# ML estimates for possibly hypothetical materials (not simulated directly)

ML-r2SCAN run on ScZn3B12W2N17 (P21/m), neutral nitrogen-site vacancy, N-rich finished: formation energy = 4.91 eV
ML-r2SCAN run on HfTaMo intermetallic (Imma), (011) face finished: surface energy = 2.76 J/m²
ML-r2SCAN+rVV10 run on Ru(0001) deposited on FeB-type TiB(101) (remark: this method failed a lab check) finished: work of separation = 4.84 J/m²
ML-HSE06 run on Cu2ZnSiTe4 (I-42m), terbium at the copper position (remark: further charges may be stable; 4f levels left out) finished: transition level above valence band (+1/0) = 0.65 eV
an ML model of a dielectric-dependent hybrid + SOC run on Na0.5Ag0.5TaO3/SrSnO3 interface, coherently strained to (001)-oriented Ba0.5Pb0.5TiO3 (remark: this method failed a lab check) finished: electron barrier from the first layer into the second = -0.02 eV
ML-RPBE run on LaMg2Ga (Cmcm), (100) surface finished: adsorption energy of H by RPBE = -0.66 eV
ML-r2SCAN run on Ba2Ag6Al3 (R-3c) finished: formation energy = -0.23 eV per atom
ML-r2SCAN run on copper containing dissolved gallium at 400 kelvin finished: free energy of segregation to grain boundaries = -0.23 eV